Machine-learning estimates, not calculations

Ta₅Si₃(101) (I4/mcm)/Cu₃Sn(100) (Pmmn) junction; surrogate r²SCAN+rVV10; ideal work of separation (W_sep): 3.15 J m⁻²
CaSnO₃(010) (Pnma)/LiF(100) (Fm3̄m) junction; surrogate r²SCAN+rVV10; ideal work of separation (W_sep): 1.06 J m⁻²
BaCO₃(001) (Pnma)/SiC(111)A (F4̄3m) junction; surrogate r²SCAN+rVV10; ideal work of separation (W_sep): 1.46 J m⁻²
NdSb(100) (Fm3̄m)/HfSiO₄(110) (I4₁/amd) junction; surrogate r²SCAN+rVV10 (remark: this method failed a lab check: work of separation); ideal work of separation (W_sep): 0.69 J m⁻²
Na(110) (Im3̄m)/TaO₂(110) (P4₂/mnm) junction; surrogate r²SCAN+rVV10; ideal work of separation (W_sep): 1.05 J m⁻²
C(0001) (P6₃/mmc)/NaO(101̄0) (P6̄2m) junction; surrogate r²SCAN+rVV10 (remark: this method failed a lab check: work of separation); ideal work of separation (W_sep): 0.43 J m⁻²
Cu₃Sn(100) (Pmmn)/V(110) (Im3̄m) junction; surrogate r²SCAN+rVV10; ideal work of separation (W_sep): 4.02 J m⁻²
Bi₄Se₃(0001) (R3̄m)/YbSi₂(112̄1) (P6/mmm) junction; surrogate r²SCAN+rVV10; ideal work of separation (W_sep): 0.85 J m⁻²
Fd-3m HfW2(110) on F-43m SiC(110); surrogate r²SCAN+rVV10 (remark: this method failed a lab check: work of separation); ideal work of separation (W_sep): 4.76 J m⁻²
Pm-3m SrMg(100) on Fm-3m Rb2Se(111); surrogate r²SCAN+rVV10 (remark: this method failed a lab check: work of separation); ideal work of separation (W_sep): 0.55 J m⁻²
Ta₂O₅(110) (C2/c)/SiO₂(001) (P4₁2₁2) junction; surrogate r²SCAN+rVV10; ideal work of separation (W_sep): 2.04 J m⁻²
CrB₄(101) (Pnnm)/Ca(100) (Fm3̄m) junction; surrogate r²SCAN+rVV10; ideal work of separation (W_sep): 2.66 J m⁻²
Fd-3m YIr2(110) on Fm-3m YB12(110); surrogate r²SCAN+rVV10; ideal work of separation (W_sep): 5.34 J m⁻²
NiSi(011) (Pnma)/Ca₂Sn(100) (Pnma) junction; surrogate r²SCAN+rVV10 (remark: this method failed a lab check: work of separation); ideal work of separation (W_sep): 1.98 J m⁻²
Cmc21 Sr2Nb2O7(010) on P63/mmc WSe2(0001); surrogate r²SCAN+rVV10; ideal work of separation (W_sep): 0.31 J m⁻²
Cu(111) on Pd2Si(11−21) (Fe2P structure); surrogate r²SCAN+rVV10 (remark: this method has passed no lab check, and failed one on pairs that react); separation work: 2.85 J m⁻²
CuCl(110) (F4̄3m)/CaGeN₂(110) (I4̄2d) junction; surrogate r²SCAN+rVV10; ideal work of separation (W_sep): 0.93 J m⁻²
LaGa₂(0001) (P6/mmm)/HfO₂(100) (P4₂/nmc) junction; surrogate r²SCAN+rVV10 (remark: this method failed a lab check: work of separation); ideal work of separation (W_sep): 1.82 J m⁻²
P63/mmc TaS2(0001) on F-43m ZnTe(111)A; surrogate r²SCAN+rVV10 (remark: this method failed a lab check: work of separation); ideal work of separation (W_sep): 0.35 J m⁻²
Im-3m Mo(110) on I4/mcm Hf2Si(001); surrogate r²SCAN+rVV10; ideal work of separation (W_sep): 4.63 J m⁻²
Nb₃Al₂C(100) (P4₁32)/AgYTe₂(001) (P4̄2₁m) junction; surrogate r²SCAN+rVV10 (remark: this method failed a lab check: work of separation); ideal work of separation (W_sep): 1.75 J m⁻²
CuAl(001) (C2/m)/HoS(100) (Fm3̄m) junction; surrogate r²SCAN+rVV10; ideal work of separation (W_sep): 1.77 J m⁻²
P63/m Ti3Se4(11-20) on R-3m Sb2Te3(0001); surrogate r²SCAN+rVV10 (remark: this method failed a lab check: work of separation); ideal work of separation (W_sep): 0.2 J m⁻²
CsAu(110) (Pm3̄m)/BaPbO₃(001) (Imma) junction; surrogate r²SCAN+rVV10; ideal work of separation (W_sep): 0.94 J m⁻²